formula & symmetry & case & method & remark & result \\
\hline
Y₃HfGa₁₂ & P4/mmm & (101)-oriented surface & ML-r2SCAN+rVV10 & - & surface energy per unit area 1.2 J/m² \\
non-crystalline Ga₀.₁Ge₀.₄₇Te₀.₁₈S₀.₂₅ & - & - & an ML model of a learned potential & - & ρ_mass 4.5 g/cm^3 \\
non-crystalline hafnium aluminum silicon zirconium oxynitride (Al/(Hf+Al+Si+Zr) = 0.3, Si/(Hf+Al+Si+Zr) = 0.21, Zr/(Hf+Al+Si+Zr) = 0.14, N/(N+O) = 0.65) & - & - & ML-r²SCAN & a learned potential made the glass & static dielectric constant ε0 17 \\
Zn₃Ga₁₄HgSe₃₉ & R3 & - & ML-r2SCAN+rVV10 & - & αV/3 at room temperature 11 10⁻⁶/K \\